ML-HSE06 predicts that MoAcN₃ [P4mm] has a predicted Eg of 0.4 eV.

ML-HSE06 predicts that Ca3YBi2P3S3 [R3m] has a predicted Eg of 1.0 eV.

ML-HSE06 predicts that Ta₂MnS₆ [C2/m] has a predicted Eg of 0.0 eV.

ML-HSE06 gives HgLi₃NaRbFr₂F₁₀ [P1̄] a predicted Eg of 1.6 eV.

ML-HSE06 predicts that PaPdI₆ [C2/m] has a predicted Eg of 1.4 eV.

ML-HSE06 predicts that NiMg₂SbO₆ [P2₁/m] has a predicted Eg of 1.3 eV.

ML-HSE06 predicts that Si₃Ge₃PtN₂ [P4̄] has a predicted Eg of 0.0 eV.

an ML model of an optimally tuned hybrid with spin-orbit coupling predicts that wurtzite-derived Mg₂PN₃ has a predicted Eg of 6.0 eV.

an ML model of an optimally tuned hybrid with spin-orbit coupling predicts that HgWO₄ (mercury tungstate) [C2/c] has a predicted Eg of 4.2 eV.

an ML model of an optimally tuned hybrid with spin-orbit coupling gives Be7SiN6 [P-3m1] a predicted Eg of 5.5 eV.

ML-HSE06 predicts that Nb₅Rb₃O₁₄ [P31m] has a predicted Eg of 4.0 eV.

ML-HSE06 gives SrV2O2F8 [P622] a predicted Eg of 5.6 eV.

ML-HSE06+D3 predicts that N₃Te₃Cl₃ [P2₁/m] has a predicted Eg of 2.3 eV.

ML-HSE06 gives CdBaSe₂ [Cmcm] a predicted Eg of 2.2 eV.

ML-HSE06 gives Sr6Nb4O15 [Pbcn] a predicted Eg of 0.6 eV.

ML-HSE06 gives LaYGeS [R3m] a predicted Eg of 0.0 eV.

ML-HSE06 predicts that Hf₅Cs₄O₁₂ [P3̄m1] has a predicted Eg of 5.1 eV.

ML-G0W0 with spin-orbit coupling gives InNb₅Sr₆Ba₄O₂₄ [Cm] a predicted Eg of 4.7 eV.

ML-HSE06 gives Ag3Bi3PoS8 [R-3m] a predicted Eg of 1.1 eV.

ML-HSE06 predicts that SrCaSiO₄ (calcium strontium orthosilicate) [P2₁/c] has a predicted Eg of 6.4 eV.

ML-HSE06 predicts that Cs3AsSn3 [P21/c] has a predicted Eg of 1.4 eV.

ML-HSE06 gives V₃Sc₃Y [Cmcm] a predicted Eg of 0.0 eV.

ML-HSEsol predicts that NaSrAlN2 [P2/m] has a predicted Eg of 2.7 eV.

ML-HSE06 predicts that TaTlS4 [Pm] has a predicted Eg of 0.8 eV.